# ML estimates for possibly hypothetical materials (not simulated directly)

ML-r2SCAN and r2SCAN+rVV10 gives Mn3ZnSeO9 (space group Pca21) an ionic permittivity of 8. ML-r²SCAN gives Al3Cu3Ag2 (space group R32, #155) a N(EF) of 0.20 per eV per atom. ML-HSE06 gives MgV10GeO24 (space group Immm) a D_calc of 4.2 g/cm3. ML-r²SCAN gives Mo3Ru4V (space group Immm, #71) a cohesive energy with SOC of 5.8 eV/atom.